Surrogate-model predictions for real and hypothetical materials (not simulated directly)

[ML-r2SCAN+rVV10] K₂TiGe₃O₉ in P6₃/m, hexagonal: estimated band gap = 3.78 eV